{"compound": "Zr2NbSi2", "space_group": "P4/mbm", "method": "ML-r²SCAN", "bulk resistivity at room temperature [μΩ-cm]": 18.3}
{"compound": "Sr3CoSn3S7", "space_group": "Pmc21, No. 26", "method": "ML-r2SCAN+rVV10", "estimated Eg [eV]": 0.57}
{"compound": "SrCuAl3", "space_group": "I4/mmm", "system": "(001) surface", "method": "ML-r²SCAN", "workfunction [eV]": 2.46}
{"compound": "Hf3Sr/amorphous Al2O3 interface", "method": "ML-r²SCAN", "remark": "a learned potential made the glass", "work of separation with slabs frozen at the interface geometry [J m-2]": 2.51}
{"compound": "MnFeGe2O6", "space_group": "P1, No. 1", "method": "ML-PBEsol+U", "remark": "without LO-TO splitting", "highest optical phonon frequency at Γ [cm^-1]": 717}
{"compound": "monolayer Bi2Te3 on a Pb (100) electrode", "method": "ML-r2SCAN+rVV10", "unrelaxed interfacial cleavage energy [J m-2]": 0.39}
{"compound": "amorphous S67H33 oxynitride with 35% N", "method": "ML-r2SCAN+rVV10", "remark": "a learned potential made the glass", "dens. [g/cm3]": 3.02}
{"compound": "Rh2AuAl", "space_group": "P4/mmm", "system": "(001) surface", "method": "ML-r²SCAN", "surface energy [J m-2]": 1.58}